Machine-learning estimates, not calculations

When Mg at an Al site beside Be replacing an Al atom in alpha-Al2O3 is calculated with ML-estimated HSE06, the reaction energy gain for Be_Al(-1) + Mg_Al(-1) → Be_Al–Mg_Al(-2) is -0.45 eV.
When the O_C substitutional defect as a nearest neighbour of one Be atom in place of a host C atom in 4H-SiC is calculated with ML-HSE06, the binding energy, neutral complex from neutral partners is 4.5 eV.
We ran ML-estimated HSE06 on substitutional Mn on the In site directly beside a single Cd atom replacing Ga in crystalline InGaZnO4, with Ga and Zn ordered in rows and found that its pair binding energy for a Fermi level at mid-gap is 0.08 eV.
When the H_i-H_i complex in periclase (MgO) is calculated with estimated HSE06, the binding energy (positive if they attract) (Fermi level at mid-gap) is -0.08 eV.